Output of a DFT surrogate

[ML-DFT (r2SCAN)] Dy₂NiIr (space group P2₁/m, no. 11): formation enthalpy = -0.70 eV per atom